Estimates, from a fitted model

ML-estimated lattice constant a [Angstrom]:
cubic DyY (Fm-3m) = 3.69
rhombohedral Cs4In21S25 (R-3c) = 10.5
rhombohedral N6ORu2Sr6 (R-3) = 8.4
rhombohedral Fe0.6Mg0.38Cr0.0004Mn0.0196CO3 (R-3c) = 4.84
cubic IrMgPr4 (F-43m) = 14.7
tetragonal La12Li11O28Sc3 (P4/mbm) = 6.27
Al2TeO6 (P42/mnm) = 4.52
trigonal TaSe1.4Te0.6 (P-3m1) = 3.49
cubic HNZn (F-43m) = 7.2
cubic CNPr3 (Pm-3m) = 4.60
rhombohedral EuKO2 (R-3m) = 3.53
GaInRh2 (Fm-3m) = 4.01
cubic Mn2.91Fe0.09NiN0.87 (Pm-3m) = 3.86
trigonal Sm2S0.9Se0.1O2 (P-3m1) = 4.09
rhombohedral Ag3H12LiMo2O14 (R3c) = 8.5
Al0.918In0.102Fe0.834Cu0.146 (Pm-3m) = 3.29
cubic AuGa2Li (Fm-3m) = 6.3
cubic CdO12Pd3Sn4 (Im-3) = 8.5
tetragonal KReS4 (I41) = 8.2
GeBC2H6NF2 (R3c) = 10.7
hexagonal HgNb3S6 (P6322) = 5.93
hexagonal AlSe3Ta2 (P63/mmc) = 4.88
hexagonal K6NiS4 (P63mc) = 9.4
cubic Ba0.9457Sr0.0292La0.017Zr0.2Ti0.75Sn0.05O3 (Pm-3m) = 4.22
cubic In0.97Fe0.03Mn1.2Co0.7O4 (Fd-3m) = 7.7
cubic La2Pd (Fd-3m) = 10.1
rhombohedral Al3B4S12Sm (R32) = 12.3
rhombohedral Cs2Ba0.1Pb1.9O3 (R-3m) = 8.2
tetragonal AgBaFS (P4/nmm) = 4.23
cubic In0.94Al0.06Sb (F-43m) = 6.7
LaO0.2F0.8BiSe2 (P4/nmm) = 4.11
cubic Co3Os (Pm-3n) = 3.60